A fitted model's guesses for possibly hypothetical materials (not simulated directly).

BaTcF$_6$ in R-3m
functional: ML-HSE
high-frequency dielectric constant ε$_∞$: 2.50